Within ML-HSE06, a Nb dopant on a Ru site (Nb_Ru) in Zr3RuO8 (P1) (remark: further charges may be stable) is found to have a transition level above valence band (0/-1) of 2.34 eV.
A P dopant on a Si site (P_Si) in ZnCu2SiSe2S2 (C2) was studied in ML-r2SCAN with HSE06 band edges (remark: further charges may be stable), where its transition level above valence band (0/-1) equals 1.48 eV.
Within ML-r2SCAN+rVV10, amorphous Hf83Au7Al5Si5 oxide (remark: a learned potential made the glass) is found to have a Young's modulus of 141 GPa.
Within ML-r2SCAN+rVV10, amorphous Fe77Ta23 oxide (remark: a learned potential made the glass) is found to have a density of 6.16 g/cm³.
the SrZnF4(001)/HgCdO2(100) heterojunction was studied in ML-r2SCAN+rVV10 with HSE06 band edges, where its valence offset (film less substrate) equals -3.30 eV.
Within ML-HSE06 + SOC, the junction between In0.8125Al0.1875As0.625P0.375 and In0.3125Ga0.6875As0.75Sb0.25 on In0.4375Ga0.5625Sb(001) (remark: this method failed a lab check) is found to have a hole barrier from the first layer into the second of -0.43 eV.
A missing P atom (v_P) in Nb2PSe10 (P2_12_12) (in the growth limit that most favours this defect) was studied in ML-r2SCAN+rVV10 with HSE06 band edges (remark: further charges may be stable), where its formation energy with Fermi level in mid gap equals 1.56 eV.
Within ML-r2SCAN with HSE06 band edges, interstitial Cu in Rb2MgH3F (Immm) (remark: further charges may be stable) is found to have a transition level above valence band (0/-1) of 3.69 eV.
Within ML-r2SCAN+rVV10, SmCs3Sb2 (P-1) is found to have a hole mass of 1.83 m_e.
a Rh(111) contact to 1L-SnSe was studied in ML-r2SCAN+rVV10 with HSE06 band edges (remark: this method failed a lab check), where its electron barrier equals 0.58 eV.
Within ML-r2SCAN+rVV10, Ir(001)/berlinite-structured GaPO4(01−12) (remark: this method failed a lab check) is found to have a work of separation of 1.25 J/m².
Cs2GeF6(111) on top of Pd2Si(0001) was studied in ML-r2SCAN+rVV10 (remark: this method failed a lab check), where its work of separation equals 0.37 J/m².